Crystal & Symmetry & Method & Density of electronic states at ε$_{F}$ [per eV per atom] \\
\hline
tetragonal La$_{5}$MgAg$_{4}$ & P4/mmm, no. 123 & ML-DFT (r2SCAN) & 0.84 \\
orthorhombic V$_{4}$GaC$_{2}$P & Amm2, no. 38 & ML-DFT (r2SCAN) & 0.552 \\
monoclinic V$_{2}$Ag$_{18}$Sn$_{3}$Pd & Cm, no. 8 & ML-DFT (r2SCAN) & 0.327 \\
tetragonal Cu$_{5}$Ga$_{2}$Ge & I4/mmm, no. 139 & ML-DFT (r2SCAN) & 0.261 \\
hexagonal CuAuBi & P6$_{3}$/mmc, no. 194 & ML-r²SCAN+rVV10 & 0.322 \\
cubic PtMo$_{5}$Te$_{8}$ & F-43m, no. 216 & ML-DFT (r2SCAN) & 0.490 \\
triclinic Gd$_{2}$Cr$_{17}$C$_{2}$ & P1, no. 1 & ML-DFT (r2SCAN) & 0.360 \\
hexagonal Sc$_{3}$Co$_{3}$SnGe$_{2}$ & P-62m, no. 189 & ML-DFT (r2SCAN) & 0.380 \\
hexagonal PrMn$_{3}$B$_{2}$ & P6/mmm, no. 191 & ML-DFT (r2SCAN) & 0.506 \\
orthorhombic CaNiGa$_{2}$Ge & Imm2, no. 44 & ML-DFT (r2SCAN) & 0.362 \\
tetragonal Dy$_{5}$InAu & P4/mmm, no. 123 & ML-DFT (r2SCAN) & 0.80 \\
Tb2Fe4NiRu & Amm2 & ML-DFT (r2SCAN) & 0.631 \\
tetragonal Sc$_{4}$Fe$_{3}$Zr$_{16}$ & P4/mmm, no. 123 & ML-DFT (r2SCAN) & 1.09 \\
rhombohedral Rh$_{2}$Te$_{3}$ & R-3m, no. 166 & ML-r²SCAN+rVV10 & 0.388 \\
orthorhombic ZrPb$_{3}$ & Pma2, no. 28 & ML-DFT (r2SCAN) & 0.540 \\
orthorhombic Cr$_{3}$H & C222$_{1}$, no. 20 & ML-DFT (r2SCAN) & 0.269 \\